{"formula": "Mg2CuAl", "sg": "P63/mmc", "xc": "ML-r2SCAN", "shear modulus [GPa]": 46.8}